Machine-learning estimates, not calculations

formula  functional  remark  result
hexagonal CrSb (0001) on top of FeSi-type PdGa (111)  ML-estimated r2SCAN+rVV10  -  work of separation (WoS) 2.67 J/m2
tetragonal MgF₂ (101) on top of orthorhombic Sc₂Te₃ (001)  ML-estimated r2SCAN+rVV10  -  work of separation (WoS) 0.55 J/m2
Fm-3m HoTe(100) on I-43d Y2C3(100)  ML-estimated r2SCAN+rVV10  -  work of separation (WoS) 1.4 J/m2
orthorhombic Ag₂O₃ (010) on top of orthorhombic KAuO₂ (001)  ML-estimated r2SCAN+rVV10  -  work of separation (WoS) 0.84 J/m2
L21 Co₂MnGe (100) on top of cubic TiW (100) [bcc (100)]  ML-estimated r2SCAN+rVV10  -  work of separation (WoS) 5.13 J/m2
monoclinic MoO₂ (100) on top of tetragonal TaAs (001)  ML-estimated r2SCAN+rVV10  -  work of separation (WoS) 3.2 J/m2
fcc Cu (111) on top of orthorhombic Rb₂PtS₂ (001)  ML-estimated r2SCAN+rVV10  this method failed a lab check: work of separation  work of separation (WoS) 0.55 J/m2
P63/mmc PdTe(10-10) on Fm-3m NaBr(110)  ML-estimated r2SCAN+rVV10  this method failed a lab check: work of separation  work of separation (WoS) 0.33 J/m2
TiSi₂ (001) (C49 structure)/Cu (111) interface  ML-estimated r2SCAN+rVV10  this method has passed no lab check, and failed one on pairs that react  interfacial cleavage energy 2.96 J/m2
H-phase Ti₂AlN (0001) on top of cubic ScPt₃ (100)  ML-estimated r2SCAN+rVV10  -  work of separation (WoS) 5.83 J/m2
cubic ZrB₁₂ (111) on top of monoclinic MnPS₃ (001)  ML-estimated r2SCAN+rVV10  this method failed a lab check: work of separation  work of separation (WoS) 0.96 J/m2
cubic TiW (110) [bcc (110)] on top of cubic FeCo (110)  ML-estimated r2SCAN+rVV10  -  work of separation (WoS) 5.43 J/m2
hexagonal NbB₂ (101̄1) on top of CrSi2-type TaGe₂ (0001)  ML-estimated r2SCAN+rVV10  -  work of separation (WoS) 3.13 J/m2
full-Heusler Co₂FeAl (100) on top of sulvanite-type Cu₃TaTe₄ (100)  ML-estimated r2SCAN+rVV10  this method failed a lab check: work of separation  work of separation (WoS) 2.15 J/m2
cubic SiC₂N₄ (100) on top of hexagonal BaNiO₃ (112̄0)  ML-estimated r2SCAN+rVV10  -  work of separation (WoS) 0.68 J/m2
hexagonal NaO (101̄0) on top of cubic PbS (100)  ML-estimated r2SCAN+rVV10  -  work of separation (WoS) 0.86 J/m2